ML-r²SCAN+rVV10 with HSE06 band edges gives dirhodium phosphide (100) (Fm-3m) deposited on Ca₄P₂O(001) (I4/mmm), lattice match 2 (remark: this method failed a lab check) a hole barrier of 1.51 eV.
ML-r²SCAN with spin–orbit coupling predicts that ScKO₄ (#125) has a conduction spin splitting of 0.0 meV.
ML-r²SCAN+rVV10 gives InNa₂KCl₆ (#146) an electron mass (in the ab plane) of 0.96 m_e.
ML-DFT (r2SCAN) predicts that Pt₃Ni₃Nb₂ (#47) has a lowest plasma frequency of 2.84 eV.
ML-DFT (r2SCAN) predicts that NbAu₆Ba (#166) has a reflectance (650 nm) of 55.2 %.
ML-r²SCAN with spin–orbit coupling predicts that PtRbLiF₆ (#5) has a valence spin splitting coefficient α of 0.1633 eV Å.
ML-DFT (r2SCAN) gives InRh₂La₅ (#140) a rms Fermi velocity of 2.53 ×10⁵ m/s.
ML-r²SCAN+U predicts that VGa₂ZnO₆ (#15) has a density of 5.27 g/cm³.
ML-DFT (r2SCAN) predicts that Os₂LuSiC (#63) has a lowest plasma frequency of 2.97 eV.
ML-DFT (r2SCAN) predicts that Mn2CoGe (P4/mmm) has a spin polarisation of current of 63 %.
ML-r²SCAN shifted to the HSE06 gap gives Be₄LiSbO₇ (#186) an onset of direct absorption at 1 per μm of 6.30 eV.
ML-HSE06+D3 gives scandium oxyiodide (ScOI) (#29) an estimated least direct gap of 3.50 eV.
ML-DFT (r2SCAN) predicts that Pd₃La₂Si (#69) has a rms Fermi velocity of 3.41 ×10⁵ m/s.
ML-r²SCAN shifted to the HSE06 gap predicts that GaZn₃Al₂Ge₃N₉ (#122) has a direct absorption at 589 nm of 0.0 per μm.
ML-r²SCAN and r²SCAN+rVV10 predicts that InYRb₁₄Te₇O₂₄ (#38) has a birefringence of 0.063.
ML-DFT (r2SCAN) predicts that GaMgIr₂ (#139) has a spin polarisation at Fermi level of 2 %.